Estimates, from a fitted model

Does anyone have the ML-estimated Young's modulus of O2.45Fe0.55Rb handy?
It's 36 gigapascals.
Summary
Ta0.33Fe0.335Al0.3317Sn0.0034
ML-estimated Young's modulus: 251 GPa
Subject: LiSe (space group P63/mmc) ML-estimated Young's modulus
Hi, the value is 41.8 GPa.
Q: What is the ML-estimated Young's modulus E of Ti0.9In0.1?
A: 131 GPa.
Using ZrHfGe? Its ML-estimated elastic modulus is 211 gigapascals.
> what's the room-temperature ML-estimated tensile modulus of Hf2SiSn?
163 GPa